* R-3m CdCl2(0001) on top of Cmc2_1 SrBi2Ta2O9(110): ML-r²SCAN+rVV10 interface dipole potential step ΔV -0.27 eV
* I-42d ZnGeAs2(101) on top of F-43m GaP(110): ML-r²SCAN+rVV10 interface dipole potential step ΔV -0.22 eV
* Pm-3m LaZn(100) on top of Ia-3 Y2O3(110): ML-r²SCAN+rVV10 interface dipole potential step ΔV 1.96 eV
* Pnma YScO3(110) on top of R-3c Al2O3(01-12), coincidence cell 4: ML-r²SCAN+rVV10 interface dipole potential step ΔV -1.59 eV
* P6_3/mmc Zn(0001) on top of R-3m B6As(01-12): ML-r²SCAN+rVV10 interface dipole potential step ΔV -0.57 eV
* Pm-3m TmTl(100) on P21/c HfO2(10-1): ML-r²SCAN+rVV10 interface dipole potential step ΔV 0.64 eV
* Fm-3m HfC(100) on top of F-43m SiGe(110): ML-r²SCAN+rVV10 interface dipole potential step ΔV -0.64 eV
* P-62m CaAgP(10-10) on Cmcm KCuO2(110): ML-r²SCAN+rVV10 interface dipole potential step ΔV 0.94 eV
* P4_2/mnm TiO2(110) on top of P-4m2 InGaSb2(001) [zincblende (100)]: ML-r²SCAN+rVV10 interface dipole potential step ΔV 0.67 eV
* I4/mcm Nb5Si3(100) on P3121 InPS4(0001): ML-r²SCAN+rVV10 interface dipole potential step ΔV -1.29 eV
* P6_3/mmc Re(0001) on top of R-3c LaAlO3(0001): ML-r²SCAN+rVV10 interface dipole potential step ΔV 2.02 eV
* R-3m SrSn2As2(0001) on top of F-43m GaSb(110): ML-r²SCAN+rVV10 interface dipole potential step ΔV -0.52 eV